formula; symmetry; functional; reflectance (650 nm) [%]
Mo2Pd3Pt4; C2/m; ML-r2SCAN; 65.9
Hf6RhIn2; P-62m; ML-r2SCAN; 50.6
ScZr4C4; I4/m; ML-r2SCAN; 44.4
PtAu3; P2_1/m; ML-r2SCAN; 63.9
CaNb6B4P2; Cmmm; ML-r2SCAN; 49.2
Y4CuAg3; P4/mmm; ML-r2SCAN; 55.1
Ti5GaSb4Pt2; P-4m2; ML-r2SCAN; 50.9
Pd5Te4; P3; ML-r2SCAN+rVV10; 64.0
Y3Pd2Zn9; Immm; ML-r2SCAN; 67.8
Sr4LaGeTe6Se; C2/c; ML-r2SCAN+rVV10; 23.9
Ca2Ho10Ga6Rh; I4/mcm; ML-r2SCAN; 56.6
LaCo2Cu2As6P6; C2/m; ML-r2SCAN; 48.9
Zr5In6Hf; Immm; ML-r2SCAN; 49.3
Sr2AgBi2; C2/m; ML-r2SCAN+rVV10; 43.2
YLaIr4Ge4; P4/mmm; ML-r2SCAN; 46.0
Ba3La3MgTe8; R-3m; ML-r2SCAN+rVV10; 21.0
Nb4NS5; C2/m; ML-r2SCAN; 50.1
ScGePtRu; F-43m; ML-r2SCAN; 48.5
MgZrCuFe; F-43m; ML-r2SCAN; 51.4
PtInFeRu; F-43m; ML-r2SCAN; 54.7
HfZrSi2Sb2; P4mm; ML-r2SCAN; 45.3
Y3Pt7Ag2; R-3m; ML-r2SCAN; 58.7
Sr2IrAl8; P4/mmm; ML-r2SCAN; 62.2
Zr6Ti11Co6Pd; Pnnm; ML-r2SCAN; 57.6